Machine-learning estimates, not calculations

Calculations on Ru(0001) on MgSiN<sub>2</sub>(100) with ML-predicted r2SCAN+rVV10 (remark: this method failed its lab check) yield a work of interfacial separation per unit area of 2.6 J/m^2.

With ML-predicted r2SCAN+rVV10, we obtain for Cr(110) [Im-3m] on NbIr<sub>3</sub>(100) [Pm-3m] an interface separation energy of 5.4 J/m^2.

With ML-predicted r2SCAN+rVV10, we obtain for Bi<sub>2</sub>MgO<sub>6</sub>(100) [P4<sub>2</sub>/mnm] on Rb<sub>2</sub>O(100) [Fm-3m] an interface separation energy of 1.2 J/m^2.

With ML-predicted r2SCAN+rVV10, we obtain for Ti(10-10) [P6<sub>3</sub>/mmc] on PtSe<sub>2</sub>(0001) [P-3m1] an interface separation energy of 2.9 J/m^2.

With ML-predicted r2SCAN+rVV10, we obtain for I41md NbAs(103) on Fm-3m Pb(100) an interface separation energy of 1.1 J/m^2.

With ML-predicted r2SCAN+rVV10, we obtain for Ge<sub>2</sub>Sb<sub>2</sub>Te<sub>5</sub>(0001) [P-3m1] on TlInS<sub>2</sub>(0001) [P6<sub>3</sub>/mmc] an interface separation energy of 0.2 J/m^2.

Calculations on TiAl(101) on Li<sub>2</sub>SiO<sub>3</sub>(100) with ML-predicted r2SCAN+rVV10 (remark: this method failed a lab check: a work of adhesion's change between two substrates) yield a work of interfacial separation per unit area of 0.6 J/m^2.

With ML-predicted r2SCAN+rVV10, we obtain for CaTi<sub>2</sub>O<sub>4</sub>(010) [Cmcm] on Ti<sub>5</sub>Se<sub>4</sub>(100) [I4/m] an interface separation energy of 1 J/m^2.

Calculations on I4/mcm Fe2B(001) on Pm-3m ScAl3(100) with ML-predicted r2SCAN+rVV10 yield an interface separation energy of 4 J/m^2.

Calculations on Au(111) on Ti-terminated CaTiO<sub>3</sub>(010) with ML-predicted r2SCAN+rVV10 (remark: this method failed a lab check: a work of adhesion's change between two substrates) yield a work of interfacial separation per unit area of 0.8 J/m^2.

Calculations on Cr(110) [Im-3m] on Ta<sub>6</sub>S(100) [C2/c] with ML-predicted r2SCAN+rVV10 yield an interface separation energy of 3.5 J/m^2.

Calculations on R-3c InBO3(10-14) on P4/nmm Ba2OTe(001) with ML-predicted r2SCAN+rVV10 yield an interface separation energy of 0.8 J/m^2.